Estimates for ideal, clean interfaces

Im-3m W(110) on Fm-3m SrPo(100); ML-estimated r²SCAN+rVV10 (remark: this method failed a lab check: work of separation); ideal work of separation (W_sep) 1.3 J m⁻²
film of TaO₂(110) on Sr₃SiO(010); ML-estimated r²SCAN+rVV10 (remark: this method failed a lab check: work of separation); ideal work of separation (W_sep) 2.1 J m⁻²